# Machine-learning estimates for possibly hypothetical materials

[ML-DFT-r2SCAN] VIr on CdSe (000-1): specific interfacial energy = 1.12 J/m2
[ML-DFT-r2SCAN] Ca2Cu4GeSi in P-3m1, #164: resistivity ρ at 300 K = 14.8 uOhm cm
[ML-DFT-HSE06] Ca4AcI9Cl2 in P-4m2: estimated Eg = 4.45 eV
[ML-r²SCAN+U] Cs2W4O13 in P63: K0 = 77 GPa
[an ML model of a dielectric-dependent hybrid + SOC] KTaO3/Sr0.5Pb0.5Hf0.25Ti0.75O3 interface, coherently strained to (001)-oriented SrTiO3 (remark: this method failed a lab check): ΔEc (second layer relative to the first layer) = 0.02 eV
[ML-DFT-r2SCAN] Ag12TePb3O15 in P1: ΔEf = -0.54 eV atom⁻¹
[ML-DFT-r2SCAN] amorphous SiO2–HfO2 dielectric stack incorporating a layer of Ba–La–O with cation fractions of 75% Ba and 25% La (remark: a learned potential made the glass; this method failed a lab check; the HfO2 is largely crystalline): threshold voltage shift ΔVth = -1.213 V
[ML-DFT-r2SCAN] VCdGa in P63/mmc: K0 = 88 GPa
[ML-DFT-r2SCAN] YScZn11Si2 in C2/m, #12: estimated Eg = 0.00 eV
[ML-DFT-r2SCAN] CuNiAlBr6 in R3, #146: direction-averaged phonon thermal conductivity of the isotopically pure crystal at room temperature from the Boltzmann transport equation with r2SCAN = 1.03 W/m·K
[ML-r²SCAN+rVV10] C16H39NaO6Si3 in R3, #146 (remark: without LO-TO splitting): highest phonon wavenumber at q = 0 (without LO–TO splitting) = 3210 cm⁻¹
[ML-r²SCAN+rVV10] AgSiIO6 in P312: modulus of rigidity (G) = 36.0 GPa
[ML-DFT-r2SCAN] Sc2Fe3Si5(101) slab in Ibam, #72: workfunction = 4.32 eV
[ML-DFT-PBEsol] FeCo2O6 in Ibam, #72: modulus of rigidity (G) = 64 GPa
[ML-DFT-r2SCAN] amorphous SiO2/HfO2 with an oxide layer of 50% Ba and 50% Yb (remark: a learned potential made the glass; this method failed a lab check; the HfO2 is largely crystalline): threshold voltage shift ΔVth = -0.917 V
[ML-DFT-r2SCAN] Te2Ir3Pt3S2 in Pbcm: modulus of rigidity (G) = 45.5 GPa